Within ML-r2SCAN+rVV10, InGa3N4(010) [wurtzite (11-20)] with a LaRh(010) overlayer (remark: this method failed a lab check) is found to have a work of separation of 2.08 J/m².
The (110) surface of Cs3InO3 (space group C2/m) (from the bulk band edges) was studied in ML-r2SCAN meta-GGA, where its ionization energy equals 2.88 eV.
single-layer arsenene on a TaC(100) electrode was studied in ML-r2SCAN+rVV10 with HSE06 band edges (remark: this method failed a lab check), where its electron barrier equals 0.29 eV.
Within ML-r2SCAN+rVV10, the TiAl(101)/B-type pentoxide-type Nb2O5(100) interface (remark: this method failed a lab check) is found to have a work of separation of 2.74 J/m².
Within ML-r2SCAN with HSE06 band edges, NiB/H-terminated diamond(110) (remark: this method failed a lab check) is found to have an electron barrier of 4.89 eV.
Au(111) with a Pb3O4(110) overlayer was studied in ML-r2SCAN+rVV10 (remark: this method failed a lab check), where its work of separation equals 0.71 J/m².
a SnS(100)/4H SiC(11-20) junction was studied in ML-r2SCAN+rVV10 with HSE06 band edges, where its valence offset (film less substrate) equals 0.65 eV.
Within ML-r2SCAN meta-GGA, Ta2RuGa (space group F-43m) is found to have a bulk modulus of 219 GPa.